Learned estimates of DFT results for real and hypothetical materials (not first-principles results)

According to ML-r2SCAN+rVV10, CuAu(101) in contact with Al-terminated V₂AlC(0001) (211 MAX type) (remark: this method failed a lab check) has a work of separation of 3.10 J/m². At the ML-r2SCAN+rVV10 level, Ca(001) in contact with Al₂O₃(01−12) (corundum structure) (remark: this method failed a lab check) shows a work of separation of 1.33 J/m². At the ML-r2SCAN+rVV10 level, Ce(111) in contact with ZrO₂(101) (tetragonal zirconia structure) (remark: this method failed a lab check) shows a work of separation of 1.83 J/m². At the ML-r2SCAN+rVV10 level, Cu(111) on Y2SiO5(−111) (X2 oxyorthosilicate structure) (remark: this method failed a lab check) shows a work of separation of 0.99 J/m².